Machine-learning estimates, not calculations

| compound | space group | case | theory | result |
|---|---|---|---|---|
| Sc2O3 | Ia-3 | Sb migration by the interstitial mechanism, bixbyite, charge +5 | ML-predicted HSE06 | migration barrier 2.41 eV |
| YF3 | Pnma | vacancy-assisted S on F sites (with V_F) [0], orthorhombic | ML-r2SCAN | migration barrier 1.09 eV |
| SiC | - | In on C moving with a neighbouring V_C in the -2 charge state, 3C | ML-HSE06 | migration energy 5.59 eV |
| wurtzite BeO | - | Ge_Be–V_Be pair [0] | estimated r2SCAN | diffusion barrier 2.37 eV |